## CdSiAsP (space group I212121)
ML-r2SCAN+rVV10 and r2SCAN results
mean longitudinal polar phonon: 35.5 meV

## Sb$_2$OSe$_2$ (space group R3m)
ML-r2SCAN+rVV10 and r2SCAN results
mean longitudinal polar phonon: 26.5 meV

## Ca$_3$BO$_3$P (space group P6$_3$/mmc)
ML-r²SCAN results
mean longitudinal polar phonon: 48.9 meV

## InCd$_2$AgS$_4$ (space group I$\bar{4}$2m)
ML-r²SCAN results
mean longitudinal polar phonon: 34.5 meV

## Rb$_2$C$_2$O$_4$ (space group Pbam)
ML-r²SCAN results
mean longitudinal polar phonon: 31.6 meV

## Ba$_3$SiAg$_6$Ge$_2$S$_{12}$ (space group Cc)
ML-r²SCAN results
mean longitudinal polar phonon: 23.1 meV

## ZnCa$_2$SiSeS$_3$ (space group P$\bar{1}$)
ML-r²SCAN results
mean longitudinal polar phonon: 31.2 meV

## P2O5 (space group C2/c)
ML-r²SCAN results
mean longitudinal polar phonon: 105.4 meV